At the ML-r2SCAN, quasi-harmonic to first order level, GdScB₄ (P6/mmm) shows a direction-averaged linear expansion coefficient αL(300 K) computed with the r2SCAN functional of 6.6 ×10⁻⁶ K⁻¹.
According to ML-r2SCAN, quasi-harmonic to first order, Lu₃In₁₂Ga₂₁Ir₂Pd₉ (R-3c) has a direction-averaged linear expansion coefficient αL(300 K) computed with the r2SCAN functional of 14.3 ×10⁻⁶ K⁻¹.
At the ML-r2SCAN, quasi-harmonic to first order level, Ti2Si (I4/mcm) shows a direction-averaged linear expansion coefficient αL(300 K) computed with the r2SCAN functional of 7.5 ×10⁻⁶ K⁻¹.
At the ML-r2SCAN level, La₂C (Cmce) shows a direction-averaged coefficient of linear thermal expansion (CLTE) at 300 K of 8.7 ×10⁻⁶ K⁻¹.